Estimates from a network trained on simulations for possibly hypothetical materials (not first-principles results)

With ML-r²SCAN+U, we obtain for hexagonal BLiMnO3 a v_m of 3.66 km/s.
With ML-r2SCAN, we obtain for lanthanum aluminum silicide (La5Al5Si) (P-6m2, #187) a v_m of 2.79 km/s.
With ML-r2SCAN, we obtain for rubidium cadmium arsenide (RbCd4As3) (R-3m, #166) a v_m of 2.12 km/s.
Calculations on nickel aluminum germanide (Ni5Al3Ge2) (Cmcm, #63) with ML-r2SCAN yield a v_m of 3.86 km/s.
With ML-r2SCAN, we obtain for strontium palladium gallium germanide (Sr2Pd3Ga4Ge) (P-4m2, #115) a v_m of 1.93 km/s.
Calculations on barium hafnium sulfide (Ba2Hf3S8) (C2/m, #12) with ML-r²SCAN+rVV10 yield a v_m of 1.99 km/s.
Calculations on Ge4LaSn6 (I-42m, #121) with ML-r2SCAN yield a v_m of 1.91 km/s.
Calculations on the Cu-Rh compound Cu3Rh2 (Fdd2, #43) with ML-r2SCAN yield a v_m of 2.87 km/s.
With ML-r2SCAN, we obtain for Fe3Ni2RhSiZn (I-4m2, #119) a v_m of 3.09 km/s.
Calculations on S2TeTi2 (P2_1/m, #11) with ML-r2SCAN yield a v_m of 2.97 km/s.
With ML-r2SCAN, we obtain for Sr3Sb2O8 (R-3m) a v_m of 2.60 km/s.
With ML-r2SCAN, we obtain for BaRuIr2C2 (P4/nmm) a v_m of 2.86 km/s.
Calculations on Zn2PtTe4 (C2/m) with ML-r2SCAN yield a v_m of 1.84 km/s.
Calculations on the Ba-Co-Pt compound Ba6Co2Pt (P-31m, #162) with ML-r2SCAN yield a v_m of 1.27 km/s.
Calculations on Ni12O4S2Se3Te3 (P2/m, #10) with ML-r²SCAN+rVV10 yield a v_m of 2.31 km/s.
Calculations on AsCaO8TiV (C2/m, #12) with ML-r2SCAN yield a v_m of 4.19 km/s.
With ML-r2SCAN, we obtain for CHfSZr (P6_3mc, #186) a v_m of 4.23 km/s.
With ML-r2SCAN, we obtain for the Ga-Ni-Ru compound Ga2Ni2Ru3 (I4/mmm, #139) a v_m of 3.42 km/s.
Calculations on C20H28CuN10O8 (P-1, #2) with ML-r²SCAN+rVV10 yield a v_m of 2.24 km/s.
Calculations on iron cobalt boride (FeCo2B3) (Pnma, #62) with ML-r2SCAN yield a v_m of 5.12 km/s.
Calculations on Ir2AgB2 (I4/mmm) with ML-r2SCAN yield a v_m of 2.88 km/s.
With ML-r²SCAN+U, we obtain for AlGe2O4S4Ta (P1, #1) a v_m of 2.56 km/s.
Calculations on lanthanum cobalt silicide (LaCo2Si2) (I4/mmm, #139) with ML-r2SCAN yield a v_m of 3.83 km/s.
Calculations on S2TeZr (Pnma, #62) with ML-r²SCAN+rVV10 yield a v_m of 2.47 km/s.